Estimates, from a fitted model

For each compound: ML-estimated bulk modulus B [GPa]; ML-estimated coefficient of thermal expansion [ppm/K]
EuTiSe3: 54 14.6
Ga3PNF11: 32 16.8
Ba3Zn2Si2N6: 100 11.2
Mg3Cr10S18: 90 8.5
Sn(Mo3V4)2: 210 7.9
Pt3Te2Au: 90 10.6
Cr3In (space group Pnma): 120 13.4
TiNF (space group P21/c): 140 10.8
MnFe2S3: 62 13.7
Yb6O5: 110 15.1
Zn0.996Fe0.003Mg0.001CO3: 130 12.4
Ge3Te4: 31 17.6
CeSeO4: 90 11.8
HfFeN0.02P0.98: 180 9.9
Y1.9Gd0.1Cr0.3O2.92: 150 8.7
SnC: 140 4.3
GdPd2.7B0.35Rh0.3: 150 11.9
Ti0.3Nb0.7FeSb: 150 8.9
FeSb: 80 15.3
Ba0.05Ca0.95C2: 57 15.1
Hg2N2H4O9: 25 26.7
PbMnClO4: 42 16.1
Na3TlF4: 37 31.3
Ga2CuS4: 60 9.4